According to ML-r2SCAN+rVV10 with HSE06 band edges, interstitial S in Ge2Se3S (P42/nmc) (remark: further charges may be stable) has a transition level above valence band (0/-1) of 1.44 eV.

According to ML-HSE06, a thallium vacancy in TlGdTe$_{2}$ (R-3m, rhombohedral) (remark: further charges may be stable) has a transition level above valence band (0/-1) of 0.00 eV.

At the ML-DD-RSH-CAM level, a sulfur vacancy in ordered Mg$_{0.5}$Cd$_{0.5}$S (P-4m2, tetragonal) (remark: further charges may be stable) shows a transition level above valence band (0/-1) of 4.00 eV.

At the ML-HSE06 level, interstitial H in WMoS4 (Cmm2) (remark: further charges may be stable) shows a transition level above valence band (0/-1) of 1.27 eV.